Estimated by a model fitted to DFT

P4/mmm NbRu(101) on Immm Ti3B4(001) | estimated r2SCAN+rVV10 | interface separation energy: 3.96 J/m²
trigonal Co2AlSi2(01-11) with a monoclinic NbTe2(20-1) overlayer | estimated r2SCAN+rVV10 | interface separation energy: 0.83 J/m²
cubic Pt(111) with a cubic Ni3Si(100) overlayer | estimated r2SCAN+rVV10 | interface separation energy: 4.95 J/m²
P63/mmc Nd(0001) on Cmcm Hf3AlN(010) | estimated r2SCAN+rVV10 | interface separation energy: 2.77 J/m²